Values estimated by a neural network for materials that may not exist

orthorhombic AlInN₂ (010) [wurtzite (10-10)] covered by orthorhombic InI (001) by ML-r²SCAN+rVV10 with HSE06 band edges -> valence offset (film less substrate) 1.41 eV
R-3m RbSmS2(10-14) on P4/nmm Ba2OTe(001) by ML-r²SCAN+rVV10 with HSE06 band edges (remark: 4f levels left out) -> valence offset (film less substrate) -0.70 eV
tetragonal Ba₂CaWO₆ (112) covered by tetragonal ZnGa₂Se₄ (001), lattice match 3 by ML-r²SCAN+rVV10 with HSE06 band edges -> valence offset (film less substrate) 2.20 eV
F-43m HoNiSb(110) on Ima2 Sr2B2O5(100) by ML-r²SCAN+rVV10 with HSE06 band edges (remark: 4f levels left out) -> valence offset (film less substrate) 3.77 eV
P-3m1 SrMg2Sb2(0001) on P63/mmc CuAlO2(10-10) by ML-r²SCAN+rVV10 with HSE06 band edges -> valence offset (film less substrate) 2.31 eV
orthorhombic GeSe (001) covered by tetragonal MgF₂ (110) by ML-r²SCAN+rVV10 with HSE06 band edges -> valence offset (film less substrate) -6.19 eV
R-3m Ba3P2O8(0001) on R-3m RbDyS2(10-14) by ML-r²SCAN+rVV10 with HSE06 band edges (remark: 4f levels left out) -> valence offset (film less substrate) -1.73 eV
monoclinic Cu₂GeS₃ (010) covered by cubic PbS (100) by ML-r²SCAN+rVV10 with HSE06 band edges -> valence offset (film less substrate) 0.13 eV